Learned estimates of DFT results for materials that may not exist (not calculations).

## Hf(GeN₂)₂ [Pbcn]
ML-r2SCAN results
bulk modulus: 178 GPa

## CrTiBr6 [P-31c]
ML-r2SCAN+U+rVV10 results
bulk modulus: 17.8 GPa

## Hf₂Mg₅CdFe₂Rh₉ [Pnc2]
ML-r2SCAN results
bulk modulus: 159 GPa

## VNi9Bi2 [P4/mmm]
ML-r2SCAN results
bulk modulus: 167 GPa

## Fe3CrAl4 [I4/mmm]
ML-r2SCAN results
bulk modulus: 124 GPa

## Ni3PdGe2 [P4mm]
ML-r2SCAN results
bulk modulus: 181 GPa

## GaCaCF [P6₃mc]
ML-r2SCAN results
bulk modulus: 103 GPa

## Ca₄Ag₃Zn [Pmm2]
ML-r2SCAN results
bulk modulus: 37.3 GPa